Estimates, from a fitted model

Each compound, then its ML-estimated high-frequency dielectric constant
Ba3Cu6Ni2O14Sn3 is 4.5
NC0.95O0.05 is 4.2
CaTi4Ni3O12 is 5.6
CdSnSb2 is 17
CsCl3 [Pnma] is 2.8
Fe3.9Bi1.1S7 is 11
rhombohedral MnBi0.06Sb1.94Te4 [R-3m] is 32
InHS2O8 is 2.6